These calculated values have been blurred a little, so none is exact.

For Sb for Si in plane 1 (site 3, with 4 Co and 2 Si as neighbours) at a contact of amorphous Co0.50Si0.50 on Si, sample 2, the approximate HSE06 (VASP, unrelaxed) impurity segregation energy from the bulk is -1.36 eV.
In the case of the In0.5Ga0.5As/In0.6875Ga0.3125P interface (substrate: InP(001)), the CBM of the second layer relative to the first layer from approximate HSE06 with spin–orbit coupling is about 0.43 eV.
The ΦBp that approximate r2SCAN+rVV10 with HSE06 band edges assigns to the TiN (110)–monolayer phosphorene interface (remark: the sheet didn't stay whole; this method failed a lab check: a barrier's change between two contacts, against spectra) is 0.8 eV.
Result for Al on Zr's site next to W on Hf's site in HfZrO4 (Pc, an ordered alloy), approximate HSE06 level, (0/+) thermodynamic transition level above the valence band edge: 3.33 eV.
Using approximate HSE06, we find that the (0/2+) thermodynamic transition level above the valence band edge for a substitutional phosphorus impurity at the silicon site paired with a substitutional phosphorus impurity at the silicon site in tetragonal ZrSiO4 (No. 141) is about 4.98 eV.
Approximate HSE06 | V_Y-mediated Hf_Y diffusion in bixbyite Y2O3 (-2 charge state) | highest transition-state energy among solute hops | 3.71 eV
With the approximate r²SCAN functional, the segregation energy from bulk In0.5Ga0.5As for Be in place of Ga or In at the interface of In0.5Ga0.5As on InP(001) (0.72×10¹⁴ per cm²) works out to about 0.00 eV.
The impurity segregation energy from the bulk for As for Si in plane 3 (site 1, with 3 Ge and 1 Si as neighbours) at a contact of amorphous Ti0.50(Si,Ge)0.50 on Si0.5Ge0.5, sample 7, according to approximate r2SCAN (VASP, relaxed, k points: 4), is about -0.58 eV.
Note on a substitutional tungsten impurity at the hafnium site paired with a substitutional carbon impurity at the oxygen site in monoclinic HfO2 (No. 14) (remark: the host may rearrange around C_O–W_Hf(+7); C_O–W_Hf(+7) may not be converged; C_O–W_Hf can rearrange into a lower defect): metastable (6+/7+) thermodynamic transition level below the conduction band edge with approximate HSE06 is about 3.9 eV.
Approximate r²SCAN E_mig along [0 0 1] for migration of the gold interstitial in orthorhombic Si2N2O (-1 charge state): 0.3 eV.
With exchange and correlation described by approximate r2SCAN (VASP, relaxed, k points: 4), the change in electron barrier height (ΔΦB,n) for P for Si in the film (site 12, with 4 Ti and 4 Si as neighbours) at a contact of amorphous Ti0.33Si0.67 on Si, sample 1 is about 0.11 eV.
With exchange and correlation described by approximate dielectric-dependent hybrid with spin–orbit coupling, the VBM of the first layer relative to the second layer for SrGeO3/La0.5Bi0.5AlO3 on SrGeO3(001) is about -0.48 eV.
If you need the (2-/-) thermodynamic transition level above the valence band edge for Ag on Si's site in diamond cubic Si (Fd-3m), approximate HSE06 gives about 1.19 eV.
The table lists the approximate HSE06 partitioning energy (bulk AlAs minus bulk GaAs) for germanium sitting on aluminum or gallium sites where the AlAs layer meets the underlying GaAs(001) (1.56×10¹⁴ cm⁻²) as -0.05 eV.
Turning to Si0.5Ge0.5 on Ge(001) with a substitutional Zn impurity (Ge or Si site) at the interface (0.78×10¹⁴ cm⁻²) (remark: the alloy is an ordered stand-in), the approximate r²SCAN segregation energy from bulk Si0.5Ge0.5 amounts to -0.3 eV.
The approximate r²SCAN acceptor ionization energy (-/0) for substitutional tin paired with substitutional magnesium in cubic C (No. 227) is 4.24 eV.
